Estimates from a network trained on simulations for possibly hypothetical materials (not first-principles results):

| Formula | Space group | Method | Optical reflectivity R at 650 nm [%] |
|---|---|---|---|
| monoclinic Ga₉Ag₂Au₃ | C2/m, no. 12 | ML-r2SCAN meta-GGA | 74.9 |
| TiNiPdIn | F-43m | ML-r2SCAN meta-GGA | 48.0 |
| cubic Cu₄YGe | F4̄3m, no. 216 | ML-r2SCAN meta-GGA | 68.5 |
| tetragonal Zn₂Fe₂Np | P4/nmm, no. 129 | ML-r2SCAN meta-GGA | 59.2 |
| orthorhombic Al₅Ir₂Ba | Immm, no. 71 | ML-r2SCAN meta-GGA | 57.6 |
| hexagonal Pt₂Ir₃P₂ | P6₃/mmc, no. 194 | ML-r2SCAN+rVV10 | 52.6 |
| tetragonal Ni₂Co₁₅CaAs₅ | I4/mmm, no. 139 | ML-r2SCAN meta-GGA | 59.4 |
| Tb3Ni6Sn5 | Immm | ML-r2SCAN meta-GGA | 49.4 |
| tetragonal Bi₂Hg₂SnAgPm₂ | P4/m, no. 83 | ML-r2SCAN+rVV10 | 60.2 |
| monoclinic Au₂Ag₃Y₂ | C2/m, no. 12 | ML-r2SCAN meta-GGA | 57.7 |
| Ca2Mg2Si | Immm | ML-r2SCAN meta-GGA | 57.3 |
| Hf4ZnGa11 | P4mm | ML-r2SCAN meta-GGA | 59.0 |
| orthorhombic Al₆Pt₆Sr | Immm, no. 71 | ML-r2SCAN meta-GGA | 60.2 |
| monoclinic PdFeP₆ | C2/m, no. 12 | ML-r2SCAN meta-GGA | 47.3 |
| orthorhombic RhGdSi | Pnma, no. 62 | ML-r2SCAN meta-GGA | 46.7 |
| Sr2Pd2In3 | P4/mmm | ML-r2SCAN meta-GGA | 61.3 |
| V2CrIn3Te4S2 | Cm | ML-r2SCAN+rVV10 | 41.5 |
| rhombohedral Ti₂NbSi | R3̄m, no. 166 | ML-r2SCAN meta-GGA | 55.6 |
| orthorhombic BiSnMn₃ | Pnma, no. 62 | ML-r2SCAN+rVV10 | 57.2 |
| MgHfPtAu | Amm2 | ML-r2SCAN meta-GGA | 57.2 |
| tetragonal SmV | I4₁md, no. 109 | ML-r2SCAN meta-GGA | 56.5 |
| Ir2AsNi | Pmm2 | ML-r2SCAN meta-GGA | 59.0 |
| tetragonal Sc₄OW | I4₁md, no. 109 | ML-r2SCAN meta-GGA | 49.7 |
| orthorhombic Zn₂Pt₃Si | Cmmm, no. 65 | ML-r2SCAN meta-GGA | 57.5 |
| tetragonal AlRuBa | P4/nmm, no. 129 | ML-r2SCAN meta-GGA | 40.8 |
| tetragonal SnAl₄Au₃Th₂ | P4̄m2, no. 115 | ML-r2SCAN meta-GGA | 56.2 |
| monoclinic Ag₄Ga₂Ba₃ | C2/m, no. 12 | ML-r2SCAN meta-GGA | 60.9 |
| orthorhombic Zn₂Zr₂Y | Fmmm, no. 69 | ML-r2SCAN meta-GGA | 57.4 |
| tetragonal InPt₂La₄Ge | P4₂/mmc, no. 131 | ML-r2SCAN meta-GGA | 53.7 |
| orthorhombic MnY₄Ge₈ | Pmm2, no. 25 | ML-r2SCAN meta-GGA | 52.7 |
| tetragonal Ga₃RhBa | I4mm, no. 107 | ML-r2SCAN meta-GGA | 70.6 |
| monoclinic Ag₅La | C2/m, no. 12 | ML-r2SCAN meta-GGA | 64.3 |